Predictions of a model fitted to DFT for known or invented materials (not first-principles results)

tetragonal PbTiO3 (100)/Ta3N5 (023) stack by ML-r²SCAN+rVV10 (remark: this method failed a lab check) => ideal work of separation (W_sep) 1.81 J/m2
Fm-3m NaBr(110) on Cmce Ba2PdF6(100) by ML-r²SCAN+rVV10 (remark: this method failed a lab check) => ideal work of separation (W_sep) 0.79 J/m2